Compound; Theory; Remark; Electron barrier [eV]
CrPt3 contact on diamond(100); ML-r2SCAN with HSE06 band edges; this method failed a lab check; 4.38